Estimated by a model fitted to DFT

Calculations on TaN(10-10) (P-6m2) on an orthorhombic GaO2H(100) substrate with surrogate r²SCAN+rVV10 (remark: this method failed a lab check: work of separation) yield an interfacial work of separation of 1.01 J/m^2.